Estimates, from a fitted model

For each compound: ML-estimated bandgap [eV]; ML-estimated enthalpy of formation [eV/atom]; ML-estimated volume per atom [Å³]; ML-estimated static dielectric constant ε_s; ML-estimated modulus of compression [gigapascals]
monoclinic Ba1.2Sr0.8CaGa2As4 (C2/m), 0.74 -0.97 26.2 19.8 46.7
Dy21Rb6Se34I, 1.85 -2.02 29.6 13.2 40.3
LaMg1.92Zr0.08H7Pd, 1.06 -0.46 10.46 17.3 61
chromium sulfide chloride (CrSCl), 1.62 -1.16 20.0 9.0 20.0
Ga2Li2GeSe6, 2.61 -0.84 24.0 9.2 32.9
Sn2Cs2Br3F3, 3.20 -2.04 30.7 12.4 14.7
RbYbSe1.97S0.03, 2.03 -1.84 29.2 10.8 42.6
Al5SrKO9, 5.90 -3.32 13.49 8.7 89